Learned estimates of DFT results for materials that may not exist (not calculations).

YPbZrTaO6 in Aem2, (100) surface
functional: ML-r2SCAN
ionization energy: 3.70 eV

AgZn2ScTe4 in I-42m, (114) surface
functional: ML-r2SCAN+rVV10
ionization energy: 5.60 eV

Cs-Sn-Bi compound Cs2SnBi2 in Ibam, (130) surface
functional: ML-r2SCAN
ionization energy: 2.52 eV

Ba2FeNbO6 in Fm-3m, (111) surface
functional: ML-r2SCAN
ionization energy: 3.94 eV

Mg5Ag10Sn6Ge4Br16Cl24 in P-1, (10-3) surface
functional: ML-r2SCAN+rVV10
ionization energy: 6.31 eV

RbLa2AgS4 (rubidium lanthanum silver sulfide) in Cmcm, (010) surface
functional: ML-r2SCAN
ionization energy: 3.29 eV

NaTbS2 (sodium terbium sulfide) in Fd-3m, (100) surface
functional: ML-r2SCAN
remark: 4f levels left out
ionization energy: 5.34 eV

AgZn2InSe3S in P1, (1-10) surface
functional: ML-r2SCAN+rVV10
ionization energy: 5.89 eV